* ZrTa6Te24Pd5 in R3m: ML-r2SCAN+rVV10 atomization energy per atom 4.3 eV per atom